Surrogate-model predictions

HfO2 [Pca21], P migration by the interstitial mechanism, polar orthorhombic, charge -3 by estimated r²SCAN → migration barrier 1.26 eV
HfZrO4 [Pc], Sc on Hf's site next to interstitial Hf, an ordered alloy by estimated HSE (remark: shallow levels aren't counted) → transition level above valence band (+2/+1) 4.06 eV
zinc blende gallium monoarsenide [F-43m], Y_Ga–As_Ga complex by ML-HSE (remark: shallow levels aren't counted) → transition level above valence band (+2/+1) 0.48 eV
alpha-quartz GeO2 [P3121], Be on Ge's site next to S on O's site by ML-HSE (remark: shallow levels aren't counted) → transition level above valence band (0/-1) 3.59 eV
α-germanium, C_i–P_Ge complex by estimated HSE → binding energy (positive if they attract) (between neutral defects) 0.97 eV
anatase titanium(IV) oxide, titanium-vacancy-assisted migration of titanium-site calcium, net charge -6 by estimated r²SCAN → migration barrier 2.13 eV
bixbyite diindium trioxide, Sn_In–Ca_In complex by surrogate HSE → binding energy (positive if they attract) (Fermi level at mid-gap) 0.47 eV
cubic scandium sesquioxide, N_O–As_Sc complex by ML-predicted HSE → binding energy (positive if they attract) (As_Sc(+2) + N_O(+1) → As_Sc–N_O(+3)) 0.71 eV
wurtzite aluminium nitride, In_Al–C_Al complex by ML-estimated HSE (remark: shallow levels aren't counted) → transition level above valence band (+1/0) 3.95 eV
α-Al2O3 [R-3c], Sn on Al's site next to a vacancy of O by ML-predicted HSE → binding energy (positive if they attract) (Fermi level at the valence band's top) -0.83 eV
bixbyite yttrium sesquioxide, interstitial silicon (Si_i) diffusion, doubly negative by ML-r²SCAN → migration barrier 1.56 eV
zinc blende aluminium arsenide [F-43m], N_i–Li_Al complex by ML-HSE → binding energy (positive if they attract) (between neutral defects) 1.31 eV
InGaZnO4 (indium gallium zinc oxide) [P2/m], Y_Ga–K_Ga complex, an ordered alloy by ML-predicted HSE (remark: shallow levels aren't counted) → transition level above valence band (0/-1) 1.18 eV
zinc blende ZnTe, interstitial manganese (Mn_i) diffusion, singly positive by estimated r²SCAN → migration barrier 0.45 eV
rutile tin(IV) oxide [P42/mnm], V_Sn–Sr_Sn complex by ML-HSE → binding energy (positive if they attract) (Fermi level at the valence band's top) 3.15 eV
zinc blende ZnSe [F-43m], H_i–F_Se complex by estimated HSE (remark: shallow levels aren't counted) → transition level above valence band (+2/0) 1.06 eV
m-zirconium(IV) oxide, Sn_Zr–Hf_Zr complex by ML-estimated HSE → binding energy (positive if they attract) (Hf_Zr(0) + Sn_Zr(-2) → Hf_Zr–Sn_Zr(-2)) 0.01 eV
hexagonal lanthanum sesquioxide, lanthanum-vacancy-assisted migration of lanthanum-site carbon, doubly negative by estimated r²SCAN → migration barrier 1.93 eV
Si2N2O (disilicon dinitride oxide) [Cmc21], Be_i–Ge_Si complex by ML-HSE → binding energy (positive if they attract) (Fermi level at the conduction band's bottom) 0.65 eV
diamond cubic Si [Fd-3m], Se on Si's site next to interstitial H by ML-HSE → binding energy (positive if they attract) (Fermi level at the valence band's top) 0.33 eV
beta-gallium sesquioxide [C2/m], Zr_Ga–Ba_Ga complex by ML-predicted HSE → binding energy (positive if they attract) (Fermi level at mid-gap) 0.53 eV
h-BN [P63/mmc], vacancy of B next to interstitial Cl by ML-HSE (remark: shallow levels aren't counted) → transition level above valence band (0/-1) 2.37 eV
zinc blende indium monophosphide, Te_P–Ta_In complex by ML-HSE → binding energy (positive if they attract) (Fermi level at the conduction band's bottom) 0.35 eV
4H-carborundum, carbon-vacancy-assisted migration of carbon-site zinc, doubly negative by ML-HSE → migration barrier 4.25 eV
cubic boron monoarsenide, Si_B–Ga_B complex by ML-HSE → binding energy (positive if they attract) (between neutral defects) -0.04 eV
zinc blende cadmium(II) telluride, W_Cd–I_Te complex by ML-HSE (remark: shallow levels aren't counted) → transition level above valence band (+1/0) 1.5 eV
wurtzite zinc monoxide, interstitial chromium (Cr_i) diffusion, doubly positive by ML-predicted HSE → migration barrier 0.93 eV
Cu2O [Pn-3m], Be on Cu's site next to a vacancy of Cu by ML-estimated HSE → binding energy (positive if they attract) (Be_Cu(+1) + v_Cu(-1) → Be_Cu–v_Cu(0)) 1.13 eV
α-gallium mononitride, Hf_Ga–Hf_Ga complex by estimated HSE → binding energy (positive if they attract) (Hf_Ga(+1) + Hf_Ga(+1) → Hf_Ga–Hf_Ga(+2)) -0.37 eV
C [Fd-3m], interstitial Cu next to interstitial H by ML-estimated HSE → binding energy (positive if they attract) (Cu_i(+1) + H_i(0) → Cu_i–H_i(+1)) 0.64 eV
tetragonal strontium titanium trioxide, interstitial germanium (Ge_i) diffusion, doubly positive by surrogate r²SCAN → migration barrier 0.83 eV
wurtzite beryllium monoxide, oxygen-vacancy-assisted migration of oxygen-site fluorine, singly negative by ML-predicted r²SCAN → migration barrier 5.18 eV